Properties predicted by machine learning for real and hypothetical materials (not first-principles results).

crystal; symmetry; method; daylight through a 10 nm film [%]
La2Zn5Al; Amm2; ML-r²SCAN; 20.0
tetragonal Sc5ZrNi4; P4/mmm; ML-r²SCAN; 41.5
Ta5Ru4Au; P4/mmm; ML-r²SCAN; 17.2
tetragonal HfSc22Ni9Os2; P4mm; ML-r²SCAN; 28.1
Ca4ZnGeP2; P-3m1; ML-r²SCAN; 44.3
tetragonal ScRhAl5; P4/mmm; ML-r²SCAN; 22.8
SrNbCo4B4; P4/mmm; ML-r²SCAN; 29.1
Hf2Cr4Ge3C3; C2/c; ML-r²SCAN; 24.3
tetragonal MnCuPd2; P4/mmm; ML-r²SCAN; 18.1
orthorhombic Co2Pd2Au3; Cmmm; ML-r²SCAN; 24.4
Zn10AgAu19; P6/mmm; ML-r²SCAN; 33.4
trigonal Ta2PtSc6; P-3m1; ML-r²SCAN; 24.9
cubic Ti35Mo7Ru3Rh5; F-43m; ML-r²SCAN; 15.7
rhombohedral Cu3CrTe3Se; R3m; ML-r²SCAN+rVV10; 42.1
monoclinic TiNbZn2Si3; C2; ML-r²SCAN; 23.0
monoclinic Ba2Sr4Ga6Si6Ge3; C2/m; ML-r²SCAN; 25.2
orthorhombic Ca2Zn3Ga; Fmmm; ML-r²SCAN; 45.4
orthorhombic Ba2InFe3; Fmmm; ML-r²SCAN; 33.4
AuAsTe4; C2/m; ML-r²SCAN; 19.7
trigonal La2Mg6TaCo10Au20; P3m1; ML-r²SCAN; 23.6
Ti5Ni2Ag5; C2/m; ML-r²SCAN; 23.4
Sr6Y2Mg3Ge4Au10; P4/mmm; ML-r²SCAN; 33.5
orthorhombic SrAlAu3; Cmcm; ML-r²SCAN; 33.0
Ti5Pt3S; P63/mcm; ML-r²SCAN; 22.5